Au(111)/SrMoO4(112) was studied in ML-r2SCAN+rVV10 with HSE06 band edges, where its n-type barrier height equals 1.89 eV.

Sb(0001)/LaAlO3(10−10) was studied in ML-r2SCAN+rVV10 with HSE06 band edges, where its n-type barrier height equals 2.23 eV.

Within ML-r2SCAN+rVV10 with HSE06 band edges, Au(001)/MgWO4(010) is found to have an n-type barrier height of 1.54 eV.

TiN(001)/tetragonal zirconia-type ZrO2(101) was studied in ML-r2SCAN+rVV10 with HSE06 band edges, where its n-type barrier height equals 1.14 eV.

Sn(100)/diamond-type C(110) was studied in ML-r2SCAN+rVV10 with HSE06 band edges, where its n-type barrier height equals 4.15 eV.

Pd(111) on Al2SiO5(001) (andalusite structure) was studied in ML-r2SCAN+rVV10 with HSE06 band edges, where its n-type barrier height equals 4.19 eV.

Rh(001) on MgAl2O4(001) (spinel structure) was studied in ML-r2SCAN+rVV10 with HSE06 band edges, where its n-type barrier height equals 3.58 eV.

TiAl(101)/CaTiO3(001) was studied in ML-r2SCAN+rVV10 with HSE06 band edges, where its n-type barrier height equals -0.04 eV.

TiN(001)/TiO2-terminated SrTiO3(001) was studied in ML-r2SCAN+rVV10 with HSE06 band edges, where its n-type barrier height equals -0.02 eV.

Within ML-r2SCAN+rVV10 with HSE06 band edges, In(101)/Li-terminated LiAlO2(101) is found to have an n-type barrier height of 2.37 eV.

Ba(110)/YF3(111) was studied in ML-r2SCAN+rVV10 with HSE06 band edges, where its n-type barrier height equals 2.20 eV.

Co(0001)/Na2O(110) was studied in ML-r2SCAN+rVV10 with HSE06 band edges, where its n-type barrier height equals 0.57 eV.

Within ML-r2SCAN+rVV10 with HSE06 band edges, NiAl(110)/LiTaO3(11−20) is found to have an n-type barrier height of 1.14 eV.

Within ML-r2SCAN+rVV10 with HSE06 band edges, Ta(110)/MoO3(100) is found to have an n-type barrier height of 0.34 eV.

Within ML-r2SCAN+rVV10 with HSE06 band edges, TiN(001)/B2O3(01−11) is found to have an n-type barrier height of 1.88 eV.

Pb(111)/ZnAl2O4(001) was studied in ML-r2SCAN+rVV10 with HSE06 band edges, where its n-type barrier height equals 2.32 eV.

Ag(001)/zinc blende-type BN(110) was studied in ML-r2SCAN+rVV10 with HSE06 band edges, where its n-type barrier height equals 1.97 eV.

Within ML-r2SCAN+rVV10 with HSE06 band edges, CuPd(110)/YAlO3(100) is found to have an n-type barrier height of 3.72 eV.

Be(0001)/polar orthorhombic hafnia-type ZrO2(100) was studied in ML-r2SCAN+rVV10 with HSE06 band edges, where its n-type barrier height equals 1.31 eV.

Ru(0001) on MgF2(110) (rutile structure) was studied in ML-r2SCAN+rVV10 with HSE06 band edges, where its n-type barrier height equals 3.10 eV.

Sb(0001) on YF3(010) (β-YF3 structure) was studied in ML-r2SCAN+rVV10 with HSE06 band edges, where its n-type barrier height equals 3.97 eV.

Within ML-r2SCAN+rVV10 with HSE06 band edges, Cu(111)/YF3(001) is found to have an n-type barrier height of 4.50 eV.

Pt(111)/LaAlO3(10−10) was studied in ML-r2SCAN+rVV10 with HSE06 band edges, where its n-type barrier height equals 2.81 eV.

Ni(001)/Bi2O3(−101) was studied in ML-r2SCAN+rVV10 with HSE06 band edges, where its n-type barrier height equals 1.48 eV.